Estimates, from a fitted model

For each compound: ML-estimated volume per atom [Å³]; ML-estimated total thermal conductivity [W/(m K)]
Sr2TiSe3F2 21.5, 1.3
BaLiAs 26.9, 2.0
Na₀.₃K₀.₇OH 12.84, 1.9
BaLuInCuO₅ 13.32, 3.4
VSi₃NSeSO₅ 16.82, 2.5
VFe₂HO₅ 10.40, 3.5
V₂Ni₂H₈C₂N₂O₇ [P2₁] 9.86, 2.2
LiRhMo2O8 12.64, 2.3
CsBePS₄ 25.4, 1.6
Pr₂P₃V 21.1, 2.3
As₄S₃I₂ 29.0, 1.1
RbNaSe 30.8, 1.3
Cu2VH8C4N2O3 10.47, 2.0
NdAl₃I₁₂ 42.6, 0.46
Li₂MoH₄O₆ 10.95, 1.8
Sm₅InS₉ 22.5, 1.1